These calculated values have been blurred a little, so none is exact

* alpha-GaN, C_N substitutional defect next to the In-on-Ga substitution: approximate HSE06 (remark: the host may rearrange around C_N(+3)) binding energy (positive if they attract) (C_N(+3) + In_Ga(0) → C_N–In_Ga(+3)) 0.95 eV
* ZB GaAs, Si-on-As substitution and Be at a site normally held by Ga on neighbouring sites: approximate HSE06 transition level for 0/-1 relative to the VBM -0.57 eV